| Compound | Symmetry | Functional | ρ·λ [×10⁻¹⁶ Ω m²] |
|---|---|---|---|
| tetragonal CaAl2 | #141 | ML-r2SCAN meta-GGA | 19.2 |
| monoclinic Ho5O7 | #12 | ML-r2SCAN meta-GGA | 50.9 |
| tetragonal ZrPd7As2 | #139 | ML-r2SCAN meta-GGA | 18.6 |
| hexagonal Hf6PdSn2 | #189 | ML-r2SCAN meta-GGA | 16.0 |
| Sm6Sc3Zn34Ru3 | Pmma | ML-r2SCAN meta-GGA | 26.6 |
| Sr2NiGa7 | P-4m2 | ML-r2SCAN meta-GGA | 16.1 |
| hexagonal PuRu3B2 | #191 | ML-r2SCAN meta-GGA | 12.3 |
| monoclinic BaSrLa12As4S6 | #12 | ML-r²SCAN+rVV10 | 33.7 |